intermetallic Zn<sub>3</sub>In<sub>4</sub>Ga<sub>7</sub>Ni (Fddd) / ML-DFT (r2SCAN) / L* value: 92.0